# Approximate values from a learned model for known or invented materials (not calculations)

ML-r2SCAN run on Sn₂PNCl₂ (No. 11) finished: shear modulus = 9.5 GPa
ML-r2SCAN run on W₇V₄Ti₂Ta₂ (No. 2) finished: shear modulus = 70 GPa
ML-r2SCAN+rVV10 run on Re₂WTe₄ (No. 2) finished: shear modulus = 28.7 GPa
ML-r2SCAN run on HfAuZn2 (Cmcm) finished: shear modulus = 50 GPa
ML-r2SCAN+rVV10 run on Zn₆Cd₃Si₃Ge₈Au₄ (No. 139) finished: shear modulus = 28.2 GPa
ML-r2SCAN run on In2Ge6P2S6N4O7 (Pbam) finished: shear modulus = 20.6 GPa
ML-r2SCAN run on Ni5Ag3 (Cmmm) finished: shear modulus = 53 GPa
ML-r2SCAN run on BaMgZn (P4/nmm) finished: shear modulus = 11.1 GPa
ML-r2SCAN run on AlAgY (No. 189) finished: shear modulus = 40.1 GPa
ML-r2SCAN run on Sr2CoSi2 (P4/mbm) finished: shear modulus = 35.3 GPa
ML-r2SCAN+U run on PbV2O7 (Pa-3) finished: shear modulus = 20.4 GPa
ML-r2SCAN run on Pb₃Pd₄Ni₂La₄Ca₂ (No. 127) finished: shear modulus = 23.1 GPa